Machine-learning estimates, not calculations

| Formula | Method | Remark | Work of separation W_sep [J m-2] |
|---|---|---|---|
| Zr5Al3C(10-11)/TiO(001) interface | ML-estimated r2SCAN+rVV10 | - | 2.9 |
| Os(0001)/Pt2Si(101) interface | ML-estimated r2SCAN+rVV10 | - | 3.52 |
| Cmcm Nb2B3(010) on F-43m BeS(111)A | ML-estimated r2SCAN+rVV10 | this method failed a lab check: work of separation | 2.44 |
| P-3m1 ZrTe2(0001) on Pnma Ru4Si3(001) | ML-estimated r2SCAN+rVV10 | - | 0.99 |